Machine-learning estimates, not calculations

ScAl<sub>3</sub>(111) on NiSb<sub>2</sub>(010)
functional: surrogate r2SCAN+rVV10
work of separation: 1.6 J/m²

ScPt(110) on BaAgSb(11-20)
functional: surrogate r2SCAN+rVV10
remark: this method failed a lab check: work of separation
work of separation: 1.4 J/m²

HfSi<sub>2</sub>(111) (C49 type) covered by Li(110)
functional: surrogate r2SCAN+rVV10
remark: this method has passed no lab check, and failed one on pairs that react
work of separation: 2.1 J/m²

Ti<sub>2</sub>GaC(0001) on SrAg<sub>5</sub>(0001)
functional: surrogate r2SCAN+rVV10
work of separation: 3 J/m²

Mn<sub>2</sub>Au(001) on MgAg(111)
functional: surrogate r2SCAN+rVV10
work of separation: 2.3 J/m²

LaRh(001) on AlAs(110)
functional: surrogate r2SCAN+rVV10
remark: this method failed a lab check: work of separation
work of separation: 2 J/m²

Ca(111) on Hf-ended SrHfO3(010) (orthorhombic perovskite structure)
functional: surrogate r2SCAN+rVV10
remark: this method failed a lab check: a work of adhesion's change between two substrates
work of separation: 1.3 J/m²

NaErS<sub>2</sub>(0001) on Pd<sub>3</sub>P<sub>2</sub>S<sub>8</sub>(0001)
functional: surrogate r2SCAN+rVV10
work of separation: 0.3 J/m²

SrPd<sub>2</sub>(100) on SiTe<sub>2</sub>(01-11)
functional: surrogate r2SCAN+rVV10
work of separation: 1.9 J/m²

perovskite CaSnO<sub>3</sub>(001) on CaF<sub>2</sub>(110)
functional: surrogate r2SCAN+rVV10
work of separation: 1.1 J/m²

I41/a ZrGeO4(001) on P63mc CdS(11-20)
functional: surrogate r2SCAN+rVV10
work of separation: 0.8 J/m²

Ba(110) on Mo2N(100) (anti-anatase structure)
functional: surrogate r2SCAN+rVV10
remark: this method has passed no lab check, and failed one on pairs that react
work of separation: 1.7 J/m²